Neither calculated nor measured, every value below is a machine-learned model's estimate of what the named method would find. Some random noise has been added.

[surrogate DFT-HSE06] The binding energy (positive if they attract) (between neutral defects) for Be at a substitutional site complexed with an Ag interstitial defect in diamond cubic Si (Fd-3m) is about 2.0 eV.
Modelling one palladium atom in an interstitial position held at the Al2V complex in diamond-cubic germanium with surrogate DFT-HSE06, one finds that the interstitial detachment energy (cost of moving the added interstitial far from the cluster, all species neutral) is 3.3 eV.
The value we adopt for the surrogate DFT-HSE06 cumulative binding energy of a vacant site bordered by three In and one C in substitutional positions in diamond cubic Si (Fd-3m) (remark: all defects neutral) is 5.0 eV.
Method: surrogate DFT-HSE06; property: pairing energy (neutral defects, positive if bound); structure: Br on Si's site next to Cd on Ge's site in zinc-blende SiGe (F-43m, an ordered alloy); value: about 2.74 eV.
We consider an antimony–yttrium defect pair (Sb_Ge–Y_Ge) in zinc-blende SiGe (alloy in an ordered configuration), for which the surrogate DFT-HSE06 binding energy (neutral pair from neutral constituents, energy released on pairing) is 1.4 eV.
For the trapping energy (energy released when the neutral cluster binds one more neutral interstitial) of a single silver interstitial held at a single Sb2V defect in diamond cubic Si (Fd-3m), surrogate DFT-HSE06 yields 3.41 eV.
The surrogate DFT-HSE06 value of the binding energy (positive if they attract) (between neutral defects) for a substitutional antimony impurity paired with vanadium at an interstitial site in Ge is 0.4 eV.
Estimated binding energy (positive if they attract) (between neutral defects) for Zn_{Ge}–Zr_{Ge} in Ge (surrogate DFT-HSE06): about 0.89 eV.
The surrogate DFT-HSE06 value of the binding energy (positive if they attract) (between neutral defects) for interstitial S next to Y replacing Si in zinc-blende SiGe (an ordered alloy) is 2.04 eV.
What does surrogate DFT-HSE06 give for the binding energy Eb (neutral pair from neutral constituents, positive if bound) of S on Ge's site next to interstitial H in diamond-cubic Ge (Fd-3m)? 1.85 eV.
